ML-r2SCAN with HSE06 band edges predicts that TaGe2 on c-BN(110) (remark: this method failed a lab check) has an electron injection barrier of 2.80 eV.